| formula | method | remark | work of separation [J/m²] |
|---|---|---|---|
| PrScO3(100) on CuGaSe2(101) | ML-r2SCAN+rVV10 | this method failed a lab check | 0.90 |
| BaTe3(100) on Al4C3(0001) | ML-r2SCAN+rVV10 | this method failed a lab check | 0.28 |